Estimated by a model fitted to DFT

crystal & theory & work of separation per unit area [J/m^2] \\
\hline
Pnma ScAlO3(100) on R-3m BaGeF6(01-12) & estimated r²SCAN+rVV10 & 1.36 \\
PtTe(0001) with a β-W(110) overlayer & estimated r²SCAN+rVV10 & 2.27 \\